Estimated by a model fitted to DFT

Formula & Case & Theory & Pairing energy (isolated defects minus complex) for Cu$_{\mathrm{i}}^{-}$ + Li$_{\mathrm{i}}^{+}$ ⇌ (Cu$_{\mathrm{i}}$-Li$_{\mathrm{i}}$)$^{0}$ [eV] \\
\hline
baddeleyite-type HfO$_{2}$ & pair made of copper at an interstitial site and lithium at an interstitial site & ML-predicted HSE06 hybrid DFT & 0.67 \\